Machine-learning estimates, not calculations

Sc2O3 (Ia-3), Ag migration by the interstitial mechanism, bixbyite, charge +2
functional: ML-estimated DFT (r2SCAN)
migration barrier: 1.57 eV

ordered ferroelectric Hf0.5Zr0.5O2, Mn_{i} diffusion, +2 charge state
functional: ML-estimated hybrid DFT (HSE06)
migration barrier: 2.46 eV

zinc blende InP, Mo_{i} diffusion, +1 charge state
functional: estimated DFT (r2SCAN)
migration barrier: 1.01 eV

fluorite-type NiSi2, diffusion of silicon-site magnesium via silicon vacancies
functional: ML-predicted DFT (r2SCAN)
migration barrier: 1.99 eV

θ-Al2O3, diffusion of aluminum-site nickel via aluminum vacancies, -2 charge state
functional: surrogate DFT (r2SCAN)
migration barrier: 2.77 eV

orthorhombic Si2N2O, Se_{i} diffusion, -2 charge state
functional: ML-DFT (r2SCAN)
migration barrier: 0.89 eV

SiC (P63mc), Hf migration by the vacancy mechanism, 4H, on Si's site, paired with a vacancy of Si, charge +4
functional: ML-predicted hybrid DFT (HSE06)
migration barrier: 4.57 eV

diamond-cubic Si, Pt_{i} diffusion, +2 charge state
functional: ML-predicted DFT (r2SCAN)
migration barrier: 0.8 eV

β-Ga2O3, diffusion of oxygen-site phosphorus via oxygen vacancies, -1 charge state
functional: ML-estimated hybrid DFT (HSE06)
migration barrier: 3.94 eV

tetragonal SnO, Zr_{i} diffusion, +2 charge state
functional: ML-estimated DFT (r2SCAN)
migration barrier: 1.2 eV

rutile TiO2, Ta_{i} diffusion, +5 charge state
functional: ML-predicted DFT (r2SCAN)
migration barrier: 1.32 eV